ML estimates (not first-principles results)

crystal	symmetry	system	theory	remark	result
BaAg₈Al₄	I4/mmm	-	ML-DFT (r2SCAN)	-	C33 136 GPa
SrIn₅Ga₂	Immm	-	ML-DFT (r2SCAN)	-	figure of merit ρλ along the optimal transport axis 14.1 ×10⁻¹⁶ Ω m²
Y2Pt4As3P	P-4m2	-	ML-DFT (r2SCAN)	-	real part of the dielectric function at 633 nm 2.7
Ti2Ta2Pd	I4/mmm	-	ML-DFT (r2SCAN)	-	solar-weighted absorptance of an optically thick sample 35.3 %
SrAs₂	P2₁/c	-	ML-DFT (r2SCAN)	-	vibrational Helmholtz energy A_vib at 600 K -198 meV/atom
RuC₄Te₄F₆	P1̄	-	ML-r2SCAN+rVV10	-	C12 13 GPa
La₄AsS₂Se	P2/m	-	ML-r2SCAN+rVV10	-	figure of merit ρλ along the optimal transport axis 17.9 ×10⁻¹⁶ Ω m²
CaPdAs₃	Cmmm	-	ML-DFT (r2SCAN)	-	plasma frequency along the direction where it is lowest 2.42 eV
Ba₆LaCr₆Ni₁₂B₁₂N₃	P1	-	ML-DFT (r2SCAN)	-	imaginary part of the dielectric constant due to interband transitions at 5 eV 6.04
Ba3Ti2O7	Fmm2	-	ML-r2SCAN with spin–orbit coupling	-	spin-orbit-induced spin splitting in the conduction band 0.0 meV
Na₃AlB₄O₉	P2₁/m	-	ML-DFT (r2SCAN)	-	hole effective mass along c 8.7 m0
Ca₂(O₂)Cl₂(101̄1) slab	P3̄m1	-	ML-r2SCAN+rVV10	-	energy of occupied surface states above the valence band maximum 0.315 eV
Y₂Te₂Se	R3̄m	-	ML-DFT (r2SCAN)	-	net spin moment 0.000 Bohr magnetons per atom
bcc chromium(111)/orthorhombic BaCu₂Se₂(101)	-	-	ML-r2SCAN+rVV10 with HSE06 band edges	this method failed a lab check	barrier height ΦBp 0.90 eV
cubic ScNiSb(100) deposited on monoclinic zinc pyrovanadate (110)	-	-	ML-r2SCAN+rVV10	-	interface dipole (ID) -1.43 eV
Ca₂GeSiN₄	I4̄	Si-site Cu	ML-hybrid DFT (HSE06)	further charges may be stable	E_CBM - E(-/0) 3.63 eV